ML estimates for real and hypothetical materials

Crystal, Symmetry, System, Functional, Remark, Result
"PbSnO3/KTaO3, coherently strained to (001)-oriented SrHf0.75Ti0.25O3", -, -, an ML model of a dielectric-dependent hybrid + SOC, this method failed a lab check, valence-band offset (PbSnO3 minus KTaO3) 0.49 eV
"Ba0.5Sr0.5Zr0.25Hf0.75O3/LaScO3, coherently strained to (001)-oriented PbSnO3", -, -, an ML model of a dielectric-dependent hybrid + SOC, this method failed a lab check, valence-band offset (Ba0.5Sr0.5Zr0.25Hf0.75O3 minus LaScO3) -0.50 eV
Hf4ScSi, "P4/mcc, tetragonal", -, ML-DFT-r2SCAN, -, plasma energy ħω_p 2.67 eV
SrBi2Te4, "Cmcm, orthorhombic", -, ML-r2SCAN and r2SCAN+rVV10, -, ε(0) 64.3
Cu3NbSe2S2, "Cmm2, orthorhombic", -, ML-DFT-r2SCAN, -, high-frequency dielectric constant 6.52
"GaP/In0.25Ga0.75As0.9375P0.0625, coherently strained to (001)-oriented GaAs", -, -, ML-HSE06 + SOC, this method failed a lab check, valence-band offset (GaP minus In0.25Ga0.75As0.9375P0.0625) -0.35 eV
a-SiO2/a-HfO2 interface with In–P oxide interlayer (cation ratio 75:25), -, -, ML-DFT-r2SCAN, a learned potential made the glass; this method failed a lab check; the HfO2 is largely crystalline, V_t shift -0.190 V
monolayer PtTe2 on Cd(10-10), -, -, ML-r2SCAN+rVV10 with HSE06 band edges, this method failed a lab check, Φ_Bn 0.66 eV
NbPO4·2H2O, "P21/c, monoclinic", -, ML-r2SCAN+U, -, compression modulus 45.3 GPa
Zn3Cd4Te7, "C2, monoclinic", indium atom occupying a cadmium lattice site, "an ML model of the study of a defect (r2SCAN, against HSE06's band edges, with one trapped carrier's self-interaction removed)", further charges may be stable, mid-gap defect formation energy in the most favourable chemical-potential limit 0.12 eV
Ca2AlSb2F13, P2/c, -, ML-r2SCAN+rVV10, -, hole effective mass m_h* 5.7 m₀
La2N3Ge5, R-3m, -, ML-DFT-r2SCAN, -, shear modulus 44.3 GPa
Rh, "P63/mmc, hexagonal", dilute Pt dopant, ML-DFT-r2SCAN, -, solution energy referenced to the solute's elemental chemical potential -0.08 eV
ScTi4N6(130) surface, "Cmcm, orthorhombic", -, ML-DFT-r2SCAN, -, surface energy γ 1.54 J m-2
SrBaZnBi2, Cmc21, at 300 K, ML-r2SCAN+rVV10, -, isotope-pure lattice thermal conductivity (LTC) 1.11 W/m·K
Mo dissolved in Al at 850 K, -, -, ML-DFT-r2SCAN, -, Gibbs free energy of grain boundary segregation -0.33 eV
Sm0.6P0.4O1.5 deposited on 4H-SiC, -, -, ML-r2SCAN with hybrid band edges, a learned potential made the glass; this method failed a lab check; 4f levels left out, conduction-band offset (Sm0.6P0.4O1.5 minus 4H-SiC) 1.72 eV
"Si/Si1−xGex (x = 0.40625), coherently strained to (001)-oriented Ge", -, -, ML-HSE06 + SOC, this method failed a lab check, valence-band offset (Si minus Si0.59375Ge0.40625) -0.19 eV
"In0.375Ga0.625As0.375Sb0.625/InxAl1−xAs (x = 0.5625), coherently strained to (001)-oriented GaSb", -, -, ML-HSE06 + SOC, this method failed a lab check, valence-band offset (In0.375Ga0.625As0.375Sb0.625 minus In0.5625Al0.4375As) 0.53 eV
ZnIn2Cu2AgSe6, "Cm, monoclinic", "zinc vacancy hopping, ion charge: 2, path: the easiest", ML-r2SCAN+rVV10 on a learned potential's paths, -, migration energy barrier 1.00 eV
"crystalline MoScC2/HfO2, interfacial oxygen 7 nm⁻²", -, -, ML-DFT-r2SCAN, a learned potential made the glass; this method failed a lab check, effective work function of the metal on the dielectric 3.98 eV
Eu3CuGe8, P63/mmc, (10-15) surface, ML-DFT-r2SCAN, -, r2SCAN-calculated adsorption energy E_ads for NH3 -0.90 eV
Rb6Li3Fe3MoF22, Fm-3m, -, ML-r2SCAN+U+rVV10, without LO-TO splitting, top zone-centre optical mode 600 cm⁻¹
GeNS, "Cm, monoclinic", -, ML-r2SCAN+rVV10, -, estimated energy band gap 2.34 eV
GaCuSi, P-62m, "neutral Si vacancy, Si-rich", ML-DFT-r2SCAN, -, defect formation enthalpy ΔH_f -0.27 eV
SrBiO(BO3), "P21/c, monoclinic", -, ML-DFT-HSE06, -, high-frequency dielectric constant 3.70
Y5HgS4, I4/m, (110) surface, ML-r2SCAN+rVV10, -, workfunction 2.65 eV
SbIr/SiO2, -, -, ML-DFT-r2SCAN, a learned potential made the glass, ideal work of separation with unrelaxed surfaces 0.04 J m-2
SrPtIn2, Cmcm, "In and Pt on each other's sites, charge: 0", ML-DFT-r2SCAN, -, formation energy of a pair of neighbouring anti-site defects 1.54 eV
MgCd3O4, I-42m, O on Cd's site, ML-r2SCAN+rVV10 with HSE06 band edges, further charges may be stable, acceptor ionization energy (1−/0) 1.73 eV
Bi(0001) on Hf-ended SrHfO3(101) (orthorhombic perovskite structure), -, -, ML-r2SCAN+rVV10 with HSE06 band edges, -, Φ_Bn 3.20 eV
"Ag3In/Si(110) Schottky contact, with Sn segregation", -, -, ML-r2SCAN with HSE06 band edges, this method failed a lab check, Φ_Bn 0.63 eV